Machine-learning estimates, not calculations

ML-estimated r2SCAN+rVV10 gives Ti3AlC2 (0001) on top of ScSi (001) a work of interfacial separation of 3.13 J/m2. ML-estimated r2SCAN+rVV10 gives Fm-3m K2Te(111) on Pm-3m BaSnO3(100) a work of interfacial separation of 0.84 J/m2. ML-estimated r2SCAN+rVV10 gives a film of Ce (001) on Hf-terminated SrHfO3 (101) (remark: this method failed a lab check: a work of adhesion's change between two substrates) a work of separation (WoS) of 1.79 J/m2. ML-estimated r2SCAN+rVV10 gives P63/mmc Sr(10-10) on Pnma MoGe2(001) a work of interfacial separation of 2.26 J/m2. ML-estimated r2SCAN+rVV10 gives Nb3Sn (110) on top of RuAl (111) a work of interfacial separation of 5.64 J/m2. ML-estimated r2SCAN+rVV10 predicts that Bi2O2Se (101) on top of Ag2BaSnS4 (001) has a work of interfacial separation of 0.38 J/m2. ML-estimated r2SCAN+rVV10 predicts that CoSn2 (100) on top of PdGe (111) has a work of interfacial separation of 2.04 J/m2. ML-estimated r2SCAN+rVV10 gives Im-3m Mo(110) on Pbam Bi2Al4O9(010) (remark: this method failed a lab check: work of separation) a work of interfacial separation of 1.57 J/m2.